Machine-learning estimates, not calculations

Within estimated r²SCAN+rVV10, C2/m Ni3Sn4(001) on C2/m Ga2O3(100) (remark: this method failed a lab check: work of separation) is found to have a work of separation of 0.6 J/m².
Within estimated r²SCAN+rVV10, Tl(0001) on a VC(110) substrate (remark: this method has passed no lab check, and failed one on pairs that react) is found to have a work of separation of 1.8 J/m².
P-62m Pd2Ge(10-10) on Pnma NaMgF3(101) was studied in estimated r²SCAN+rVV10 (remark: this method failed a lab check: work of separation), where its work of separation equals 0.5 J/m².
LaMg$_{2}$(111) on a SrMg$_{2}$N$_{2}$(0001) substrate was studied in estimated r²SCAN+rVV10 (remark: this method failed a lab check: work of separation), where its work of separation equals 1.4 J/m².
P4/mmm TiAl(001) on P4/mmm FePt(100) was studied in estimated r²SCAN+rVV10, where its work of separation equals 5.5 J/m².
TiAl(101) on BeO(11−20) (wurtzite structure) was studied in estimated r²SCAN+rVV10 (remark: this method failed a lab check: a work of adhesion's change between two substrates), where its work of separation equals 0.9 J/m².
Within estimated r²SCAN+rVV10, Ta$_{2}$GaC(0001) on a rhombohedral Al$_{2}$O$_{3}$(01-12) substrate (remark: this method failed a lab check: work of separation) is found to have a work of separation of 2.3 J/m².
Within estimated r²SCAN+rVV10, Ag$_{3}$Sn(001) on a cubic TaN(100) substrate is found to have a work of separation of 1.5 J/m².
Ti$_{2}$Se(100) on a Mg$_{2}$Sn(110) substrate was studied in estimated r²SCAN+rVV10 (remark: this method failed a lab check: work of separation), where its work of separation equals 1.7 J/m².
Within estimated r²SCAN+rVV10, I41/amd YSi2(001) on Fddd TiGe2(111) is found to have a work of separation of 1.9 J/m².
Cr(110) on a MoC(10−10) substrate was studied in estimated r²SCAN+rVV10 (remark: this method has passed no lab check, and failed one on pairs that react), where its work of separation equals 5.3 J/m².
Within estimated r²SCAN+rVV10, Hf$_{3}$AlN(010) on a CrB(021) substrate is found to have a work of separation of 6.1 J/m².